Calculated results with some random noise added

When the 0 state of diffusing O interstitials in GaN (wurtzite) is calculated with approximate r2SCAN, the activation energy for migration (within the (0 0 1) plane) is 1.48 eV.
When Sb(i), q = +5 in SrTiO3 (I4/mcm) (tetragonal) is calculated with approximate HSE06, the activation energy for migration (in all three dimensions) is 3.93 eV.
When interstitial Ar in charge state 0 in SiC (4H) is calculated with approximate r2SCAN (remark: At the highest saddle the closed shell isn't the lowest electronic state), the migration barrier (within the (0 0 1) plane) is 1.93 eV.
When Al migration by the interstitial mechanism in SnO2 (P42/mnm) (rutile, charge +3) is calculated with approximate r2SCAN, the long-range migration barrier (along [0 0 1]) is 0.6 eV.
We ran approximate r2SCAN on Sn on Au moving with a neighbouring V_Au in fcc Au and found that its diffusion barrier (in all three dimensions) is 0.5 eV.
When N_i^-1 in GeO2 (P42/mnm) (rutile) is calculated with approximate r2SCAN, the activation energy for migration (in all three dimensions) is 1.9 eV.
We ran approximate HSE06 on F substituting O and migrating via a O vacancy [+3] in rhombohedral LiTaO3 (remark: The guest and the vacancy have formal charges of one sign, so they may repel, and be kept together only by the definition) and found that its rate-limiting migration barrier (in all three dimensions) is 1.1 eV.
We ran approximate r2SCAN on interstitial molybdenum diffusion in ZnS (F-43m) (zinc-blende, charge +3, unpaired electrons: 3) and found that its migration energy (in all three dimensions) is 1.45 eV.
We ran approximate HSE06 on S interstitial in charge state -2 in bulk hexagonal BN and found that its migration enthalpy (within the (0 0 1) plane) is 1.41 eV.
We ran approximate r2SCAN on interstitial palladium diffusion in BeO (P63mc) (wurtzite, charge +2) and found that its diffusion barrier (in all three dimensions) is 0.57 eV.
When interstitially diffusing Li in the +1 charge state in α-Al2O3 is calculated with approximate HSE06, the energy barrier for diffusion (excluding formation) (within the (0 0 1) plane) is 2.49 eV.
When Ti_Y + V_Y complex, q = -2 in Y2O3 (bixbyite) is calculated with approximate r2SCAN, the migration enthalpy (in all three dimensions) is 2.81 eV.
When diffusing As interstitials in charge state +3 in Ga2O3 (C2/m) (β-phase) is calculated with approximate r2SCAN, the migration barrier (along [0 1 0]) is 0.71 eV.
When Ag on Zr moving with a neighbouring V_Zr in ZrN (Fm-3m) (rock-salt) is calculated with approximate r2SCAN, the migration enthalpy (in all three dimensions) is 3.22 eV.
When interstitial He diffusion in CdTe (F-43m) (zinc-blende, charge 0) is calculated with approximate r2SCAN, the migration energy (in all three dimensions) is 0.42 eV.
When Cr migration by the interstitial mechanism in SiO2 (P3221) (α-quartz, charge +2, unpaired electrons: 4) is calculated with approximate r2SCAN, the migration barrier (along [0 0 1]) is 0.45 eV.
When N_i, q = -3 in HfSiO4 (I41/amd) (zircon-type) is calculated with approximate r2SCAN, the diffusion barrier (along [0 1 0]) is 1.65 eV.